Compound; Theory; Interfacial distance [Å]
film of Ga (010) on ZrC (110); ML-r2SCAN+rVV10; 1.8
film of Cu3Au (111) on NbO (110); ML-r2SCAN+rVV10; 2.0
film of Ba (110) on NiSi2 (111); ML-r2SCAN+rVV10; 2.3
film of Ca (111) on MgF2 (110); ML-r2SCAN+rVV10; 1.8
Ga(010) on ZnWO4(010) (wolframite structure); ML-r2SCAN+rVV10; 1.9
La(111) on Pd2Si(11−21) (Fe2P structure); ML-r2SCAN+rVV10; 2.1
film of Li (110) on N-terminated Ta2N (−12−11); ML-r2SCAN+rVV10; 1.2
film of CoAl (110) on ZrSi2 (001); ML-r2SCAN+rVV10; 1.8